ML estimates

NaTa0.25Nb0.75O3/SrTiO3 on SrTiO3(001) by an ML model of a dielectric-dependent hybrid with spin–orbit coupling (remark: this method failed a lab check) => Ec(SrTiO3) - Ec(NaTa0.25Nb0.75O3) 0.25 eV
MgSnI3 (P-1), 300 K by ML-r2SCAN+rVV10 => phonon thermal conductivity of the isotopically pure crystal 0.46 W/m·K
amorphous silicon aluminum boron oxide (Al/(Si+Al+B) = 0.13, B/(Si+Al+B) = 0.09) by ML-r2SCAN+rVV10 (remark: a learned potential made the glass) => Young's modulus E 66 GPa
Zr3GeO8 (C222), Zr vacancy defect, growth conditions most conducive to defect formation by ML-r2SCAN with HSE06 band edges (remark: further charges may be stable) => E_form (EF at midgap) 3.48 eV
BeSi2 (Cmcm) by ML-r²SCAN => electrical resistivity at 300 K 12.2 micro-ohm cm
Sr2VO3 (P-3m1) by ML-r2SCAN+U and HSE06 => high-frequency dielectric constant ε∞ 4.05
amorphous SiO2/HfO2 with an oxide layer of 50% Ta and 50% Y by ML-r²SCAN (remark: a learned potential made the glass; this method failed a lab check; the HfO2 is largely crystalline) => ΔVt -0.194 V
SiO2 (C2221), B on Si's site by ML-DD-RSH-CAM (remark: further charges may be stable) => ε(0/1-) − Ev 4.37 eV
Cu(111) bonded to GaPO4(01−12) by ML-r2SCAN+rVV10 with HSE06 band edges => electron injection barrier 2.51 eV
Bi2OS2 (C2/m) by ML-HSE => estimated band gap Eg 2.00 eV
β-(InxGa1−x)2O3 (x = 0.25)/β-(AlxGa1−x)2O3 (x = 0.375) interface grown on β-AlIn0.25Ga0.75O3(−201) by an ML model of a dielectric-dependent hybrid with spin–orbit coupling (remark: this method failed a lab check) => Ev(β-In0.5Ga1.5O3) - Ev(β-Al0.75Ga1.25O3) 0.44 eV
Fe3Si on diamond(001) by ML-r²SCAN => interfacial energy γ 4.56 J/m^2